# A fitted model's guesses for real and hypothetical materials

ML-r2SCAN+U predicts that Ba7CuFe8As16O44 (space group Pm) has a bulk elastic modulus of 63 GPa.
ML-r2SCAN+U+rVV10 predicts that MnPoO3 (space group R-3) has a bulk elastic modulus of 71 GPa.
ML-DFT (r2SCAN) gives Ac2Ti2TaNbO12 (space group Cm) a bulk elastic modulus of 146 GPa.
ML-r2SCAN+rVV10 predicts that Cs2RbCuWTeS4 (space group P21/m) has a bulk elastic modulus of 14 GPa.
ML-r2SCAN+rVV10 gives AgAlGeS4 (space group I-4) a bulk elastic modulus of 43 GPa.
ML-DFT (r2SCAN) predicts that Ru5HgGe6 (space group P-3m1) has a bulk elastic modulus of 160 GPa.
ML-DFT (r2SCAN) gives La2YPt (space group Pnma) a bulk elastic modulus of 45 GPa.
ML-r2SCAN+rVV10 gives C28H22N4O2 (space group P-1) a bulk elastic modulus of 14 GPa.